Surrogate-model predictions

According to surrogate HSE06, Bi on Si's site next to interstitial Mn in diamond cubic Si (Fd-3m) has an Eb (Bi_Si• + Mn_i• ⇌ (Bi_Si-Mn_i)••, positive means attraction) of -0.16 eV.
At the ML-estimated HSE06 level, a Sb_Si-V_N pair in β-silicon nitride shows an Eb (Sb_Si′ + V_N′ ⇌ (Sb_Si-V_N)′′, positive means attraction) of 2.6 eV.
At the estimated HSE06 level, a S_O-H_i pair in α-quartz germanium dioxide (P3121, #152) shows an Eb (EF = Ev + Eg/2, positive means attraction) of 0.22 eV.
At the ML-HSE06 level, a Nb_Sn-Zr_Sn pair in cassiterite (tin dioxide) shows an Eb (neutral pair from neutral constituents, positive means attraction) of 0.17 eV.
According to ML-predicted HSE06, an Ag_Si-Li_Si pair in quartz (silica) (P3221, #154) has an Eb (Ag_Si× + Li_Si× ⇌ (Ag_Si-Li_Si)×, positive means attraction) of 3.82 eV.
At the surrogate HSE06 level, a Lu_Hf-Mg_Hf pair in ferroelectric orthorhombic hafnium oxide shows an Eb (neutral pair from neutral constituents, positive means attraction) of 1.04 eV.
At the surrogate HSE06 level, a Se_Si-Si_C pair in 4H-silicon carbide (P63mc, #186) shows an Eb (Se_Si× + Si_C× ⇌ (Se_Si-Si_C)×, positive means attraction) of 1.24 eV.
According to surrogate HSE06, a W_Al-V_Al pair in wurtzite aluminum nitride (P63mc, #186) has an Eb (W_Al× + V_Al′′′ ⇌ (W_Al-V_Al)′′′, positive means attraction) of 0.6 eV.
According to ML-HSE06, Li on Al's site next to interstitial N in α-Al2O3 (R-3c) has an Eb (Li_Al′′ + N_i•• ⇌ (Li_Al-N_i)×, positive means attraction) of 2.87 eV.
According to estimated HSE06, Nb on Y's site next to Si on Y's site in cubic Y2O3 (Ia-3) has an Eb (Nb_Y× + Si_Y′ ⇌ (Nb_Y-Si_Y)′, positive means attraction) of 0.55 eV.
According to ML-HSE06, a C_Zr-La_Zr pair in m-zirconia has an Eb (C_Zr′′ + La_Zr′ ⇌ (C_Zr-La_Zr)′′′, positive means attraction) of 0.34 eV.
At the estimated HSE06 level, an I_N-Y_Ga pair in wurtzite gallium nitride shows an Eb (I_N•• + Y_Ga× ⇌ (I_N-Y_Ga)••, positive means attraction) of 0.15 eV.